Surrogate-model predictions

Task: estimate the ML-estimated HSE06 result for Be on Si's site next to Sc on C's site in 4H-SiC (remark: shallow levels aren't counted).
Answer: energy of the +2/+1 transition above the valence band top 0.33 eV

Q: What does estimated HSE06 give for Sr on Al's site next to Ta on Al's site in θ-Al2O3 (remark: shallow levels aren't counted)?
A: The thermodynamic charge transition level (0/-1) from the valence band is 5.45 eV.